Values estimated by a neural network for real and hypothetical materials (not first-principles results):

ML-r2SCAN+rVV10 gives Pb(111) on Ti-terminated TiB2(0001) (remark: this method failed a lab check) a work of separation of 2.9 J/m2.